Estimated by a model fitted to DFT

We ran surrogate HSE06 on the Cl–Cu complex (Cl_O–Cu_i) in β-Ga2O3 (remark: shallow levels aren't counted) and found that its transition level above valence band (+3/+2) is 1.49 eV.

When the Ag–In complex (Ag_Ge–In_Ge) in Ge is calculated with ML-HSE06 (remark: shallow levels aren't counted), the transition level above valence band (-1/-2) is 0.5 eV.

We ran estimated HSE06 on the Fe–O complex (Fe_i–O_i) in beta-Si3N4 (remark: shallow levels aren't counted) and found that its transition level above valence band (+1/0) is 1.66 eV.

We ran ML-HSE06 on the B–In complex (B_C–In_C) in C in No. 227 (remark: shallow levels aren't counted) and found that its transition level above valence band (0/-1) is 2.51 eV.

When the Sb–Cr complex (Sb_Zn–Cr_i) in ZnO is calculated with ML-HSE06 (remark: shallow levels aren't counted), the transition level above valence band (+5/+3) is 0.52 eV.

When interstitial C next to interstitial N in wurtzite GaN in P63mc is calculated with surrogate HSE06 (remark: shallow levels aren't counted), the transition level above valence band (+3/+2) is 0.11 eV.

We ran surrogate HSE06 on the C–K complex (C_Al–K_i) in alpha-Al2O3 in No. 167 (remark: shallow levels aren't counted) and found that its transition level above valence band (+1/0) is 4.44 eV.

We ran estimated HSE06 on a complex of Se-site I and an interstitial vanadium atom in 2H-WSe2 in No. 194 (remark: shallow levels aren't counted) and found that its transition level above valence band (+1/0) is 1.31 eV.

We ran ML-estimated HSE06 on the Cd–N complex (Cd_Zr–N_O) in monoclinic ZrO2 (remark: shallow levels aren't counted) and found that its transition level above valence band (+2/+1) is 1.99 eV.

When B on Al's site next to Br on N's site in wurtzite AlN in P63mc is calculated with surrogate HSE06 (remark: shallow levels aren't counted), the transition level above valence band (0/-1) is 5.46 eV.

We ran ML-predicted HSE06 on K on Sc's site next to S on O's site in cubic Sc2O3 in Ia-3 (remark: shallow levels aren't counted) and found that its transition level above valence band (0/-2) is 2.71 eV.

We ran ML-predicted HSE06 on the Ca–O complex (Ca_In–O_i) in bixbyite In2O3 in No. 206 (remark: shallow levels aren't counted) and found that its transition level above valence band (+2/+1) is 0.18 eV.

We ran estimated HSE06 on the Ca–Na complex (Ca_Al–Na_La) in rhombohedral LaAlO3 (remark: shallow levels aren't counted) and found that its transition level above valence band (+1/0) is 0.39 eV.

We ran surrogate HSE06 on the Ge–Mn complex (Ge_Si–Mn_Si) in sinoite (Si2N2O) (remark: shallow levels aren't counted) and found that its transition level above valence band (-1/-2) is 4.17 eV.

We ran surrogate HSE06 on the C–Sr complex (C_O–Sr_Si) in α-quartz SiO2 (remark: shallow levels aren't counted) and found that its transition level above valence band (-1/-2) is 5.78 eV.

We ran ML-predicted HSE06 on a complex of Mg-site Ga and an interstitial vanadium atom in MgO (remark: shallow levels aren't counted) and found that its transition level above valence band (+1/0) is 5.04 eV.